| formula | space group | method | reflectance (λ = 633 nm) [%] |
|---|---|---|---|
| LaFe2V2 | I4/mmm | ML-r²SCAN | 56.7 |
| CuGeAsTe | P-42_1m | ML-r²SCAN+rVV10 | 33.3 |
| Ba4Bi5As2 | P2/m | ML-r²SCAN+rVV10 | 49.4 |
| ZnIr | Pm-3m | ML-r²SCAN | 49.4 |
| Mg3ZrSe4 | P-43m | ML-r²SCAN | 12.2 |
| Ag6RuCl12 | R-3 | ML-r²SCAN+rVV10 | 16.5 |
| LaCu4 | I-4m2 | ML-r²SCAN | 62.0 |
| Sr2MgPd4Ga3 | P-4m2 | ML-r²SCAN | 71.4 |
| CaCu4P6 | P-6m2 | ML-r²SCAN | 41.2 |
| Zr2Ga7Co4B2 | R3 | ML-r²SCAN | 50.5 |
| MgCu3Si2 | Immm | ML-r²SCAN | 55.4 |
| Ca2LaAg | P4mm | ML-r²SCAN | 66.2 |
| β-CuSe | - | ML-r²SCAN+rVV10 | 22.1 |
| BaRh4In4 | P42/nmc | ML-r²SCAN | 57.4 |
| Y3Cu4 | I4mm | ML-r²SCAN | 54.3 |
| Ca3Cu4Pd2 | Aea2 | ML-r²SCAN | 58.7 |
| Fe3Zn2Ga | Cmmm | ML-r²SCAN | 56.0 |
| Ba15Ca3Ag2Au4 | P-4m2 | ML-r²SCAN | 64.7 |
| Ti3Os2Bi2 | I4/mmm | ML-r²SCAN | 53.5 |
| Sc2Si3Ni6Sn2Pd | P2_1/m | ML-r²SCAN | 50.9 |
| Sc6In2BO | Fm-3m | ML-r²SCAN | 52.0 |
| Na2TiMn3Si2 | Cmcm | ML-r²SCAN | 45.9 |
| Sr2ScGeRhC6 | P-62m | ML-r²SCAN | 35.3 |
| MgAuZn | Immm | ML-r²SCAN | 79.1 |
| NbVIr3 | Cmcm | ML-r²SCAN | 60.3 |
| La6Ga2N | C2/m | ML-r²SCAN | 59.2 |
| Ge2ZnAlSe4 | I-42m | ML-r²SCAN | 26.3 |
| V3NAs | Cmcm | ML-r²SCAN | 58.7 |
| Mg2Co3InSb4 | Cm | ML-r²SCAN | 47.3 |
| Mn6Ga2Fe10C5 | P4/mmm | ML-r²SCAN | 53.8 |
| La3Pd2 | R-3 | ML-r²SCAN | 62.6 |
| Sc3MgZr4 | P-1 | ML-r²SCAN | 57.8 |